{"formula": "Li4ZnAgAu2", "sg": "P-6", "xc": "ML-r²SCAN", "incompressibility [GPa]": 57}
{"formula": "Al3CoSc3Si2", "sg": "P-62m", "case": "neutral Al-site vacancy, under aluminum-rich conditions", "xc": "ML-r²SCAN", "E_f [eV]": 2.4}
{"formula": "hexagonal Cr2AlC(0001) contact to tetragonal La2O2Te(103), coincidence cell 4", "xc": "ML-r2SCAN+rVV10 with HSE06 band edges", "remark": "this method failed a lab check", "n-type SBH [eV]": 0.8}
{"formula": "In0.25Ga0.75As0.0625Sb0.9375/AlP heterojunction, coherently strained to (001)-oriented GaAs", "xc": "ML-HSE06 + SOC", "remark": "this method failed a lab check", "CBO (AlP relative to In0.25Ga0.75As0.0625Sb0.9375) [eV]": -0.3}
{"formula": "Al4ZnMgS8", "sg": "P-1", "case": "(0 1 0)-oriented surface", "xc": "ML-r2SCAN+rVV10", "valence band maximum below the vacuum level [eV]": 6.4}
{"formula": "BaGePdSe4", "sg": "C2/c", "case": "N incorporated on the Se sublattice", "xc": "ML-DD-RSH-CAM", "remark": "further charges may be stable", "(0/−1) charge transition level above the VBM [eV]": 1.4}
{"formula": "Ba0.5Sr0.5Zr0.75Ti0.25O3/CaHf0.5Ti0.5O3 heterojunction, coherently strained to (001)-oriented PbZr0.5Sn0.5O3", "xc": "an ML model of a dielectric-dependent hybrid + SOC", "remark": "this method failed a lab check", "VBO (Ba0.5Sr0.5Zr0.75Ti0.25O3 relative to CaHf0.5Ti0.5O3) [eV]": -0.1}
{"formula": "InTlY2", "sg": "P4/mmm", "case": "(1 1 1)-oriented surface", "xc": "ML-r²SCAN", "E_vac − EF [eV]": 3.7}
{"formula": "GaPO3", "sg": "R-3", "xc": "ML-r2SCAN+rVV10", "Tr(κL)/3 of the isotopically pure material at 300 K (BTE, r2SCAN functional) [W/(m·K)]": 4}
{"formula": "BiMoSc2", "sg": "P63/mmc", "xc": "ML-GGA-PBEsol", "predicted band gap [eV]": 0.0}
{"formula": "hafnium germanium oxide glass (Ge/(Hf+Ge) = 0.16)", "xc": "ML-r²SCAN", "remark": "a learned potential made the glass", "DC dielectric constant": 17}
{"formula": "Ta–B glass (26 at.% Ta and 74 at.% B)", "xc": "ML-r²SCAN", "remark": "a learned potential made the glass; the modulus is about 15% above a fully relaxed glass's", "Young modulus [GPa]": 280}